Surrogate-model predictions

formula	symmetry	system	theory	remark	result
4H-SiC	-	F interstitial beside an Al atom occupying a C site	surrogate HSE06	-	binding energy (Fermi level at mid-gap) 0.78 eV
alpha-Al2O3	-	nearest-neighbour pair of Na on the Al sublattice and Ga occupying one Al site	ML-predicted HSE06	shallow levels aren't counted	position of the 0/-1 level above the VBM 1.2 eV
wurtzite GaN	-	Cl on the N sublattice paired with O at an interstitial site at nearest-neighbour distance	ML-HSE06	-	binding energy associated with Cl_N(+2) + O_i(0) → Cl_N–O_i(+2) 0.08 eV
β-Ga2O3	C2/m	S substituting for O next to interstitial Co	estimated HSE06	-	reaction energy gain for S_O(0) + Co_i(+2) → S_O–Co_i(+2) -0.04 eV
monoclinic HfO2	-	extra, interstitial hydrogen atom beside a cobalt interstitial	ML-predicted HSE06	shallow levels aren't counted	transition level for +2/0 relative to the VBM 3.68 eV
bulk hexagonal BN	-	Al at a site normally held by B directly beside S substituting for N	ML-estimated HSE06	shallow levels aren't counted	transition level above valence band (0/-1) 3.84 eV
Hf0.5Zr0.5O2 in hafnia's polar orthorhombic form, with Hf and Zr in alternate (001) planes	-	Li occupying one Zr site as a nearest neighbour of Se on the O sublattice	surrogate HSE06	-	neutral-state association energy 3.83 eV
wurtzite AlN	-	W substituting for Al as a nearest neighbour of an empty N lattice site	estimated HSE06	-	binding energy for E_F pinned at the valence band's top -2.9 eV
tetragonal GeO2	-	Se in place of one O atom paired with a Cr atom at an interstitial site	estimated HSE06	shallow levels aren't counted	position of the +2/+1 level above the VBM 2.59 eV
diamond cubic Si	Fd-3m	interstitial Cl next to interstitial Ni	ML-estimated HSE06	-	binding energy of the +1 complex 0.27 eV
ZrO2	P42/nmc	Ga migration by the interstitial mechanism, tetragonal, charge +1	ML-predicted HSE06	-	hopping barrier for long-range diffusion 1.54 eV
InGaZnO4	P2/m	nearest-neighbor pair of Sr substituting for Ga and N replacing an O atom, an ordered alloy	estimated HSE06	shallow levels aren't counted	location of ε(+4/+3) above the valence band edge 0.9 eV